According to ML-r²SCAN, La$_{5}$PdAg$_{2}$ (No. 55) has a predicted band gap E$_{g}$ of 0.00 eV.
According to ML-r²SCAN+rVV10, FrRb$_{2}$Ge$_{2}$Br$_{7}$ (No. 12) has a hole effective mass m$_{h}$* of 0.185 m0.
According to ML-r²SCAN+rVV10, NbSi$_{2}$(11$\bar{2}$1) covered by Cu$_{3}$Au(111) (remark: this method failed a lab check) has a work of separation of 2.94 J m-2.
At the ML-r²SCAN+rVV10 with HSE06 band edges level, Au(111) deposited on AlAs(110) (remark: this method failed a lab check) shows an n-type barrier height of 1.00 eV.
At the ML-r²SCAN+rVV10 with HSE06 band edges level, Cs$_{2}$PbCl$_{6}$(111) grown on AlInP$_{2}$(100) [zincblende (110)] shows a valence band offset (Cs$_{2}$PbCl$_{6}$ relative to AlInP$_{2}$) of -1.96 eV.
At the ML-r²SCAN+U level, Sc$_{17}$TiIr$_{6}$O$_{36}$(110) (No. 1) shows an E$_{vac}$ − E$_{VBM}$ of 4.21 eV.
At the ML-r²SCAN level, amorphous HfO$_{2}$ with a LuIr overlayer (remark: a learned potential made the glass; this method failed a lab check) shows an effective workfunction Φ$_{eff}$ of 3.59 eV.
At the ML-r²SCAN on a learned potential's paths level, Ni migration by the interstitial mechanism in Ba2NiUO6 (Fm-3m) (charge: 2, path: the easiest) shows a migration barrier of 1.13 eV.
According to ML-r²SCAN, C16H26Cu2N4O12 (P-1) has an enthalpy of formation of -0.50 eV per atom.
According to ML-r²SCAN, a-SiO$_{2}$/a-HfO$_{2}$ (oxide layer: 75% Ca + 25% Pr) (remark: a learned potential made the glass; this method failed a lab check; the HfO2 is largely crystalline) has a threshold voltage shift of -0.824 V.
At the ML-r²SCAN, quasi-harmonic to first order level, ordered Sc$_{1.75}$Al$_{0.25}$B$_{2}$N (No. 140) shows an α$_{V}$/3 at 300 K (r2SCAN) of 7.3 ppm/°C.
At the ML-r²SCAN level, BiTaO$_{4}$ (No. 88) shows an ε$_{∞}$ of 5.46.
At the ML-r²SCAN with HSE06's shift level, amorphous 65.8SiO$_{2}$-22.1La$_{2}$O$_{3}$-12.1Al$_{2}$O$_{3}$ (mol%) (remark: a learned potential made the glass; this method failed a lab check) shows a predicted Tauc gap of 6.46 eV.
At the ML-r²SCAN+rVV10 level, Pm-3m KMgH3(110) on P-43m Cu3TaS4(100) (remark: this method failed a lab check) shows a work of separation of 0.84 J m-2.
At the ML-r²SCAN level, Sr$_{2}$ZrPbO$_{7}$ (No. 62) (absolute temperature 300 K) shows an isotope-pure lattice thermal conductivity (LTC) of 2.42 W/m-K.
According to ML-r²SCAN, NaZnP$_{3}$O$_{9}$ (No. 2) has a conduction-band effective mass of 0.52 m0.
According to ML-r²SCAN+rVV10, TeO$_{2}$(100) covered by CuZn(110) (remark: this method failed a lab check) has a work of separation of 0.62 J m-2.
At the ML-GGA-PBEsol level, TaGa$_{4}$Ag$_{2}$Al (No. 123) shows a modulus of rigidity of 38.6 GPa.
According to ML-HSE06, ordered Mg$_{4}$SnTe$_{1.5}$Se$_{1.5}$As$_{2}$ (No. 119) has a predicted band gap E$_{g}$ of 1.42 eV.
According to ML-r²SCAN, NpB$_{6}$ (No. 53) has a modulus of rigidity of 157 GPa.
At the ML-r²SCAN level, the (201) surface of Ca3CoGa3 (C2/m) shows a surface formation energy of 0.73 J m-2.
According to ML-r²SCAN+rVV10, Mg and Zn on each other's sites in ordered Mg$_{0.5}$Zn$_{0.5}$S (No. 8) (charge: 0) has a defect formation energy E$_{form}$ of a closely spaced antisite pair of -0.05 eV.
At the ML-r²SCAN level, Pt$_{8}$PaCu$_{18}$Ir$_{27}$ (No. 191) shows a predicted band gap E$_{g}$ of 0.00 eV.
According to ML-r²SCAN, amorphous 46.8TiO$_{2}$-46.8SiO$_{2}$-6.4Ta$_{2}$O$_{5}$ (mol%) (remark: a learned potential made the glass) has a form. energy of -2.93 eV per atom.